Estimated by a model fitted to DFT

With ML-r2SCAN+rVV10, we obtain for a Ru(0001) coating on CoSi(001) (FeSi structure) (remark: this method has passed no lab check, and failed one on pairs that react) a W_sep of 4.36 J/m².

Calculations on Al(111) (Fm-3m) on top of W(100) (Pm-3n) with ML-r2SCAN+rVV10 yield a W_sep of 4.36 J/m².

Calculations on CoSn(0001) (P6/mmm) on top of Ir(111) (Fm-3m) with ML-r2SCAN+rVV10 yield a W_sep of 5.28 J/m².

With ML-r2SCAN+rVV10, we obtain for Pd(111) (Fm-3m) on top of Si2N2O(110) (Cmc21) (remark: this method failed a lab check: work of separation) a W_sep of 2.01 J/m².

Calculations on Ca2Si(100) (Pnma) on top of SnO2(101) (P42/mnm) with ML-r2SCAN+rVV10 yield a W_sep of 2.21 J/m².

With ML-r2SCAN+rVV10, we obtain for Fm-3m CaS(100) on P4/nmm LaOCl(001) a W_sep of 0.75 J/m².

With ML-r2SCAN+rVV10, we obtain for Hf5Al3N(0001) (P63/mcm) on top of CoGa(111) (Pm-3m) a W_sep of 4.51 J/m².

Calculations on NbGa3(001) (I4/mmm) on top of LiPb(01-12) (R-3m) with ML-r2SCAN+rVV10 yield a W_sep of 1.56 J/m².

With ML-r2SCAN+rVV10, we obtain for CuPd(110) on RuSi(110) (caesium chloride structure) (remark: this method has passed no lab check, and failed one on pairs that react) a W_sep of 3.67 J/m².

Calculations on CoPt(001) (P4/mmm) on top of SiC2N4(100) (Pn-3m) with ML-r2SCAN+rVV10 (remark: this method failed a lab check: work of separation) yield a W_sep of 1.05 J/m².

With ML-r2SCAN+rVV10, we obtain for TlF3(010) (Pnma) on top of KLuS2(10-11) (R-3m) a W_sep of 0.93 J/m².

With ML-r2SCAN+rVV10, we obtain for SiTe2(10-10) (P-3m1) on top of Co(0001) (P63/mmc) a W_sep of 2.08 J/m².

Calculations on InGaAs2(001) (P-4m2) [zincblende (100)] on top of Cu3TaSe4(100) (P-43m) with ML-r2SCAN+rVV10 yield a W_sep of 0.91 J/m².

Calculations on Li(110) (Im-3m) on top of AlF3(01-12) (R-3c) with ML-r2SCAN+rVV10 (remark: this method failed a lab check: work of separation) yield a W_sep of 1.05 J/m².

With ML-r2SCAN+rVV10, we obtain for Sr3P2O8(01-12) (R-3m) on top of SrZnO2(001) (Pnma) a W_sep of 0.82 J/m².

With ML-r2SCAN+rVV10, we obtain for TiGe2(010) (Fddd) on top of Li3P(10-10) (P63/mmc) (remark: this method failed a lab check: work of separation) a W_sep of 0.87 J/m².

Calculations on Ti2GaC(10-10) (P63/mmc) on top of ZrMo2(110) (Fd-3m) with ML-r2SCAN+rVV10 yield a W_sep of 3.41 J/m².

Calculations on V(100) (Im-3m) on top of W(111) (Pm-3n) with ML-r2SCAN+rVV10 yield a W_sep of 5.74 J/m².

Calculations on HfSiS(001) (P4/nmm) on top of Na(111) (Im-3m) with ML-r2SCAN+rVV10 yield a W_sep of 0.61 J/m².

Calculations on AlGaN2(010) (Pmc21) [wurtzite (10-10)] on top of CaCrO4(110) (I41/amd) with ML-r2SCAN+rVV10 yield a W_sep of 0.8 J/m².

Calculations on CoGa(110) (Pm-3m) on top of K2Te(110) (Fm-3m) with ML-r2SCAN+rVV10 (remark: this method failed a lab check: work of separation) yield a W_sep of 0.7 J/m².

Calculations on NbIr3(110) (Pm-3m) on top of BaMoO4(001) (I41/a) with ML-r2SCAN+rVV10 (remark: this method failed a lab check: work of separation) yield a W_sep of 1.32 J/m².

Calculations on Al(100) (Fm-3m) on top of Sb2S3(101) (Pnma) with ML-r2SCAN+rVV10 (remark: this method failed a lab check: work of separation) yield a W_sep of 0.86 J/m².

With ML-r2SCAN+rVV10, we obtain for R-3m KLaO2(0001) on Pmn21 AgCu2PS4(010) a W_sep of 0.32 J/m².

Calculations on Ti3Ge(101) (I-4) on top of Au(111) (Fm-3m) with ML-r2SCAN+rVV10 yield a W_sep of 3.44 J/m².

Calculations on Cu2ZnGeS4(001) (I-42m) on top of BeSe(110) (F-43m) with ML-r2SCAN+rVV10 yield a W_sep of 0.33 J/m².

Calculations on SrMg2Sb2(10-11) (P-3m1) on top of PbTe(100) (Fm-3m) with ML-r2SCAN+rVV10 yield a W_sep of 0.68 J/m².

With ML-r2SCAN+rVV10, we obtain for Ni2B(110) (I4/mcm) on top of W(111) (Pm-3n) a W_sep of 6.15 J/m².

Calculations on P-3c1 Mg4Nb2O9(0001) on Fm-3m KF(100) with ML-r2SCAN+rVV10 yield a W_sep of 0.8 J/m².

Calculations on KErTe2(10-11) (R-3m) on top of Mg3Sb2(10-11) (P-3m1) with ML-r2SCAN+rVV10 yield a W_sep of 0.58 J/m².

Calculations on a Sb(0001) coating on KBr(001) (rock salt structure) with ML-r2SCAN+rVV10 (remark: this method failed a lab check: a work of adhesion's change between two substrates) yield a W_sep of 0.21 J/m².

With ML-r2SCAN+rVV10, we obtain for a Pt3Sn(111) coating on WSi2(001) (molybdenum disilicide structure) (remark: this method has passed no lab check, and failed one on pairs that react) a W_sep of 3.56 J/m².